Machine-learning estimates for possibly hypothetical materials (not simulated directly)

ML-r2SCAN meta-GGA predicts that SnZnCe (P6_3/mmc) has an unscreened plasma frequency of 1.2 eV. ML-r2SCAN, from the Fermi surface gives Ni2Hf3 (R-3m) a mean intraband plasma frequency of 3.2 eV.